Estimates for ideal, clean interfaces

Formula  Method  Remark  W_sep [J m-2]
Im-3m Nb(110) on P-421m BaSe3(100)  ML-estimated r2SCAN+rVV10  this method failed a lab check: work of separation  3.48
B2 VTc(100) on top of trigonal Ge2As2Te5(0001)  ML-estimated r2SCAN+rVV10  this method failed a lab check: work of separation  2.39
lithium(110)–rhenium trioxide (110) interface  ML-estimated r2SCAN+rVV10  this method has passed no lab check, and failed one on pairs that react  2.55
cubic Mo3Ge(100) on top of tetragonal tantalum dioxide (100)  ML-estimated r2SCAN+rVV10  -  2.49
Fd-3m PrMg2(100) on I4/mmm Ca4P2O(001)  ML-estimated r2SCAN+rVV10  this method failed a lab check: work of separation  1.29
orthorhombic lead(II) oxide (100) on top of monoclinic alumina(100)  ML-estimated r2SCAN+rVV10  -  0.4
orthorhombic copper germanium telluride (121) on top of tetragonal Cu2HgSiTe4(110)  ML-estimated r2SCAN+rVV10  this method failed a lab check: work of separation  0.79
fcc thorium(111) on top of fcc platinum(111)  ML-estimated r2SCAN+rVV10  -  5.28
cubic yttrium dodecaboride (100) on top of rock-salt potassium fluoride (100)  ML-estimated r2SCAN+rVV10  this method failed a lab check: work of separation  0.52
β-Mo2N(001) on top of cubic germanium telluride (100)  ML-estimated r2SCAN+rVV10  this method failed a lab check: work of separation  1.86
cubic BaMoO3(100) on top of rhombohedral Ti8C5(01-12)  ML-estimated r2SCAN+rVV10  -  3.93
hexagonal technetium(0001) on top of cubic zinc sulfide (100)  ML-estimated r2SCAN+rVV10  this method failed a lab check: work of separation  2.25
antiperovskite Ti3AlN(100) on top of hexagonal zirconium diboride (10-11)  ML-estimated r2SCAN+rVV10  -  3.4
Fm-3m K2Se(111) on P4/nmm TmOI(001)  ML-estimated r2SCAN+rVV10  -  0.2
cubic potassium selenide (111) on top of γ-AgI(100)  ML-estimated r2SCAN+rVV10  -  0.48
tetragonal bismuth oxyselenide (103) on top of rhombohedral aluminum fluoride (11-20)  ML-estimated r2SCAN+rVV10  -  0.62